# Properties predicted by machine learning for materials that may not exist (not first-principles results)

Ba3SiO5 (10-10) surface (P63mc) / ML-r²SCAN / ionization potential 3.19 eV
RbCeRuH6 (100) surface (F-43m) / ML-r²SCAN / ionization potential 2.93 eV
Sr6ZrTi2O20 (11-20) surface (P61) / ML-r2SCAN+rVV10 / ionization potential 4.18 eV
BaSbSe3 (P21/c), (010) surface / ML-r²SCAN / ionization potential 5.07 eV
Li2SnSe3 (100) surface (Cmc21) / ML-r²SCAN / ionization potential 6.05 eV
Ra3Bi2Te2S4 (R-3m), (0001) surface / ML-r2SCAN+rVV10 / ionization potential 5.82 eV
Sr2SmGaO5 (100) surface (P21/c) / ML-r²SCAN (remark: 4f levels left out) / ionization potential 5.29 eV
Hg2SeS (0001) surface (P-3) / ML-r2SCAN+rVV10 / ionization potential 5.69 eV